Surrogate-model predictions

At the ML-estimated r2SCAN+rVV10 level, hexagonal NbN (10-10) grown on tetragonal Nb5Si3 (100) shows an ideal work of separation (W_sep) of 2.82 J/m2.

According to ML-estimated r2SCAN+rVV10, hexagonal Mo2GaC (0001) grown on cubic PbS (110) (remark: this method failed a lab check: work of separation) has an ideal work of separation (W_sep) of 2.53 J/m2.

At the ML-estimated r2SCAN+rVV10 level, cubic HfN (100) grown on trigonal IrGe4 (10-11) shows an ideal work of separation (W_sep) of 2.36 J/m2.

According to ML-estimated r2SCAN+rVV10, P63/mmc MoSe2(0001) on I-42m Cu2HgGeS4(001) has an ideal work of separation (W_sep) of 0.35 J/m2.

According to ML-estimated r2SCAN+rVV10, Pm-3n Nb3Sn(111) on R-3m Cs2O(0001) (remark: this method failed a lab check: work of separation) has an ideal work of separation (W_sep) of 0.48 J/m2.

At the ML-estimated r2SCAN+rVV10 level, P21/m TaSe3(10-1) on P-3m1 Li2CeP2(0001) (remark: this method failed a lab check: work of separation) shows an ideal work of separation (W_sep) of 0.36 J/m2.

At the ML-estimated r2SCAN+rVV10 level, an AgMg (110) coating on rhombohedral trifluoride-type AlF3 (01−12) (remark: this method failed a lab check: a work of adhesion's change between two substrates) shows a separation work of 0.61 J/m2.

According to ML-estimated r2SCAN+rVV10, cubic Ba2MgWO6 (100) grown on tetragonal Ba2ZrO4 (001) has an ideal work of separation (W_sep) of 2.75 J/m2.

At the ML-estimated r2SCAN+rVV10 level, P63/mcm Ta5N6(0001) on R-3m SnSb2Te4(0001) (remark: this method failed a lab check: work of separation) shows an ideal work of separation (W_sep) of 1.87 J/m2.

At the ML-estimated r2SCAN+rVV10 level, hexagonal Re (0001) grown on cubic ZrIr3 (111) shows an ideal work of separation (W_sep) of 6.16 J/m2.

According to ML-estimated r2SCAN+rVV10, orthorhombic Ag3Sn (001) grown on TaN (10-11) [P-62m] has an ideal work of separation (W_sep) of 1.78 J/m2.

At the ML-estimated r2SCAN+rVV10 level, hexagonal NdGa2 (0001) grown on monoclinic AlNbO4 (20-1) (remark: this method failed a lab check: work of separation) shows an ideal work of separation (W_sep) of 1.77 J/m2.

At the ML-estimated r2SCAN+rVV10 level, CrSi2-type NbGe2 (0001) grown on cubic ScPd3 (111) shows an ideal work of separation (W_sep) of 3.42 J/m2.

At the ML-estimated r2SCAN+rVV10 level, C49 ZrSi2 (001) grown on tetragonal TaMoN (001) shows an ideal work of separation (W_sep) of 1.7 J/m2.

At the ML-estimated r2SCAN+rVV10 level, tetragonal MnIr (112) grown on pyrite-type PdSb2 (110) shows an ideal work of separation (W_sep) of 3.1 J/m2.

At the ML-estimated r2SCAN+rVV10 level, Pnma PtSi(100) on P-3m1 CaMg2N2(0001) (remark: this method failed a lab check: work of separation) shows an ideal work of separation (W_sep) of 2.81 J/m2.

At the ML-estimated r2SCAN+rVV10 level, orthorhombic Cu2SnTe3 (010) grown on cubic CaSe (100) (remark: this method failed a lab check: work of separation) shows an ideal work of separation (W_sep) of 0.4 J/m2.

According to ML-estimated r2SCAN+rVV10, tetragonal ZnGa2S4 (100) grown on monoclinic ZrS3 (001) has an ideal work of separation (W_sep) of 0.16 J/m2.

At the ML-estimated r2SCAN+rVV10 level, Cmcm ScSi(001) on Fm-3m TbN(100) (remark: this method failed a lab check: work of separation) shows an ideal work of separation (W_sep) of 1.48 J/m2.

At the ML-estimated r2SCAN+rVV10 level, Fe(110) on Ta-ended Ta2N(0001) (ε-Fe2N structure) (remark: this method has passed no lab check, and failed one on pairs that react) shows a separation work of 5.5 J/m2.

At the ML-estimated r2SCAN+rVV10 level, rhombohedral MgB9N (0001) grown on monoclinic Nb2O5 (100) shows an ideal work of separation (W_sep) of 1.76 J/m2.

At the ML-estimated r2SCAN+rVV10 level, P4/nmm PbBrF(001) on Pn-3m Cu2O(110) shows an ideal work of separation (W_sep) of 0.58 J/m2.

At the ML-estimated r2SCAN+rVV10 level, monoclinic MoO2 (100) grown on tetragonal Ta5Ge3 (101) shows an ideal work of separation (W_sep) of 2.69 J/m2.

According to ML-estimated r2SCAN+rVV10, trigonal TiS2 (0001) grown on orthorhombic SrCO3 (001) has an ideal work of separation (W_sep) of 0.35 J/m2.

According to ML-estimated r2SCAN+rVV10, Pm-3m PdCu3(100) on P4/mbm Hf3Si2(100) has an ideal work of separation (W_sep) of 4.13 J/m2.

According to ML-estimated r2SCAN+rVV10, monoclinic Cu2SnS3 (010) grown on orthorhombic V2MoO8 (010) has an ideal work of separation (W_sep) of 0.74 J/m2.

At the ML-estimated r2SCAN+rVV10 level, Fm-3m AcH2(111) on P4/mmm CuAu(101) shows an ideal work of separation (W_sep) of 2.08 J/m2.

According to ML-estimated r2SCAN+rVV10, P6/mmm NdGa2(0001) on P42/mnm TaO2(110) has an ideal work of separation (W_sep) of 2.54 J/m2.

According to ML-estimated r2SCAN+rVV10, cubic BaSnO3 (110) grown on cubic InP (100) has an ideal work of separation (W_sep) of 1.37 J/m2.

According to ML-estimated r2SCAN+rVV10, Pm-3m LuMg(111) on Fm-3m La(100) has an ideal work of separation (W_sep) of 1.84 J/m2.

At the ML-estimated r2SCAN+rVV10 level, cubic ZrRh3 (110) grown on cubic Nb3Al2C (110) shows an ideal work of separation (W_sep) of 5.1 J/m2.

At the ML-estimated r2SCAN+rVV10 level, Cmce Ga(001) on P-3m1 MgBe2N2(0001) (remark: this method failed a lab check: work of separation) shows an ideal work of separation (W_sep) of 0.53 J/m2.